Estimated by a model fitted to DFT

estimated r2SCAN+rVV10 predicts that Cu(111) on a RbTbSe2(10-11) substrate (remark: this method failed a lab check: work of separation) has a work of separation of 0.7 J/m².

estimated r2SCAN+rVV10 predicts that I41/amd Zr9S2(001) on P43212 Y2Ge2O7(001) (remark: this method failed a lab check: work of separation) has a work of separation of 1.7 J/m².

estimated r2SCAN+rVV10 predicts that hexagonal Co(10-10) on a Sc3InN(110) substrate has a work of separation of 3 J/m².

estimated r2SCAN+rVV10 predicts that P21/c Pd7Se2(10-1) on C2221 Y3TaO7(010) (remark: this method failed a lab check: work of separation) has a work of separation of 1.1 J/m².

estimated r2SCAN+rVV10 predicts that the Sc(0001)/TiB(101) (FeB type) interface (remark: this method has passed no lab check, and failed one on pairs that react) has a work of separation of 3.9 J/m².

estimated r2SCAN+rVV10 predicts that TiRe(111) on a NaF(100) substrate (remark: this method failed a lab check: work of separation) has a work of separation of 0.7 J/m².

estimated r2SCAN+rVV10 predicts that HfMo2(111) on a Li2Te(111) substrate (remark: this method failed a lab check: work of separation) has a work of separation of 1.3 J/m².

estimated r2SCAN+rVV10 predicts that Pm-3m HoHg(110) on P21/m ZrSe3(001) (remark: this method failed a lab check: work of separation) has a work of separation of 2 J/m².